ML estimates for real and hypothetical materials:

We ran an ML model of the study of adsorption in HSE06 (starting from r2SCAN's structures) on the (011) surface of HgSnS3 in C2221 and found that its ΔE_N* (HSE06) is 2.13 eV.

We ran an ML model of the study of adsorption in HSE06+D4 (starting from r2SCAN+rVV10's structures) on the (116) surface plane of plutonium aluminum germanide (PuAl₃Ge₃) in I4/mmm, no. 139 and found that its adsorption energy E_ads of CO calculated using HSE06 with the D4 dispersion correction is -0.85 eV.